# Machine-learning estimates for real and hypothetical materials (not calculations)

rhombohedral Sr4OsO6 (space group R-3c) | ML-r2SCAN shifted to the HSE06 gap | refractive index at 589 nm 2.1
monoclinic Ra2MnCrWO9 (space group C2/m) | ML-r2SCAN shifted to the HSE06 gap | refractive index at 589 nm 2.3